Machine-learning estimates, not calculations

* zinc blende aluminum arsenide, migration of the O_As–Va_As pair, 2+ charge state: ML-estimated r2SCAN migration barrier 2.39 eV
* orthorhombic yttrium trifluoride, interstitial Te diffusion, 6+ charge state: ML-r2SCAN migration barrier 2.65 eV